cubic BaMoO₃(111) on top of rhombohedral indium fluoride (101̄4) / ML-r2SCAN+rVV10 (remark: this method failed a lab check) / ideal work of separation (W_sep): 3.2 J m⁻²
Sc4RuIr in P4/mmm, (100) surface / an ML model of the study of adsorption in HSE06+D4 (starting from r2SCAN's structures) / adsorption energy ΔE_S calculated with HSE06+D4: -3.9 eV
GeNb2O5 in P-1, (01-1) surface / ML-r²SCAN / surface energy: 0.6 J m⁻²
tetragonal Ag1 In1 Mg2 S4 in I4̄2m / ML-r2SCAN and r2SCAN+rVV10 / static εr: 7
melt-quenched amorphous 34.3La₂O₃·60.1TiO₂·5.6B₂O₃ / ML-r2SCAN+rVV10 (remark: a learned potential made the glass) / E: 90 GPa
monoclinic As1 Ge1 Sb1 Zn1 in Cc, V_As / ML-r2SCAN+rVV10 with HSE06 band edges (remark: further charges may be stable) / E(0/−) - E_VBM: 0.1 eV
hexagonal tantalum diboride (0001)/trigonal AgScSe₂(101̄0) interface / ML-r2SCAN+rVV10 with HSE06 band edges (remark: this method failed a lab check) / electron Schottky barrier: 0.6 eV
melt-quenched amorphous Si₀.₇₉Ta₀.₂₁O₁.₂₁₁N₀.₅₉₆ / ML-HSE06 (remark: a learned potential made the glass) / estimated band gap including tail states: 3.3 eV
tetragonal As4 Be1 Sn2 Zn1 in I4̄, Hᵢ, at the chemical potential limit most favorable to the defect / ML-r2SCAN with HSE06 band edges (remark: further charges may be stable) / formation energy ΔEf with the Fermi level at the center of the bandgap: 1.8 eV
hcp thallium(101̄0)/monoclinic scandium niobate (110) interface, lattice match 2 / ML-r2SCAN+rVV10 with HSE06 band edges (remark: this method failed a lab check) / electron Schottky barrier: 0.9 eV
amorphous Si42B48Nb10 / ML-r²SCAN (remark: a learned potential made the glass) / density ρ: 4.6 g cm⁻³
rock-salt potassium iodide (110) on top of marcasite-type osmium diantimonide (110) / ML-r2SCAN+rVV10 (remark: this method failed a lab check) / ideal work of separation (W_sep): 0.3 J m⁻²
tetragonal As3 In5 S3 in I4₁/a, V_S, at the chemical potential limit most favorable to the defect / ML-r2SCAN with HSE06 band edges (remark: further charges may be stable) / formation energy ΔEf with the Fermi level at the center of the bandgap: 0.7 eV
triclinic Fe1 Mn1 O6 Sb2(011) surface in P1̄, from the bulk band edges / ML-r2SCAN+U / ionization energy: 4.8 eV
hexagonal Y (yttrium) in P6₃/mmc, isolated Cu solute atom / ML-r²SCAN / solution energy referenced to the solute's elemental chemical potential: 0.5 eV
amorphous Sr84B11Nb5 oxynitride with 80% N / ML-r2SCAN+rVV10 (remark: a learned potential made the glass) / density ρ: 4.1 g cm⁻³
Cs2KCrCl6 in P3m1 / ML-r2SCAN, quasi-harmonic to first order / average linear CTE at 300 K (r2SCAN): 31 ×10⁻⁶ K⁻¹
KPO3 in P21/c, N on O's site, in the growth that favours it most / ML-r2SCAN with HSE06 band edges (remark: further charges may be stable) / formation energy ΔEf with the Fermi level at the center of the bandgap: 1.2 eV
Ag2HgGeTeS3 in P1 / ML-r2SCANh / static εr: 13
SiGe(110) contacted by ZrRh₃ / ML-r2SCAN with HSE06 band edges (remark: this method failed a lab check) / electron Schottky barrier: 0.7 eV
interface of La₀.₅Y₀.₅GaO₃ with La₀.₅Bi₀.₅LuO₃, (001) orientation, at the in-plane lattice constant of PrScO₃ / an ML model of a dielectric-dependent hybrid + spin-orbit coupling (remark: this method failed a lab check) / ΔEc (La₀.₅Bi₀.₅LuO₃ relative to La₀.₅Y₀.₅GaO₃): -0.6 eV
interface of sodium antimonate with Ca₀.₅Pb₀.₅SnO₃, (001) orientation, at the in-plane lattice constant of KSbO₃ / an ML model of a dielectric-dependent hybrid + spin-orbit coupling (remark: this method failed a lab check) / ΔEv (NaSbO₃ relative to Ca₀.₅Pb₀.₅SnO₃): -1.4 eV
c-BN(110) contacted by Ni₂In₃ / ML-r2SCAN with HSE06 band edges (remark: this method failed a lab check) / electron Schottky barrier: 2.4 eV
rhombohedral SiC (silicon carbide) in R3m, P_Si / ML-HSE06 (remark: further charges may be stable) / E(+/0) - E_VBM: 2.8 eV
MgSc2GeN4 in I-42m / ML-r2SCAN+rVV10 / Tr(κL)/3 of the isotopically pure material at 300 K (BTE, r2SCAN functional): 45 W/(m K)
monoclinic Pr2 Pt1 Sn1(110) surface in P2₁/m / ML-r²SCAN / surface energy: 0.9 J m⁻²
orthorhombic Bi1 Mg10 Sb1 Te7 in Cmc2₁ / ML-r2SCAN+rVV10 (remark: without LO-TO splitting) / highest optical phonon frequency at Γ: 305 1/cm
melt-quenched amorphous (SiO₂)₀.₈₇₆(Al₂O₃)₀.₀₇₃(Ta₂O₅)₀.₀₅₁ / ML-r²SCAN (remark: a learned potential made the glass) / estimated band gap including tail states: 4.1 eV
orthorhombic Co1 Ge1 La1(001) surface in Pnma / ML-r²SCAN / work function: 2.3 eV
W alloyed with As (T = 700 K) / ML-r²SCAN / GB segregation free energy: -1.9 eV
tetragonal Al1 Bi2 Pd6 in I4mm / ML-r²SCAN / bulk modulus B0: 113 GPa
monoclinic Mg1 O8 Tc2 in C2/m / ML-r2SCAN+U+rVV10 / me*: 3 mₑ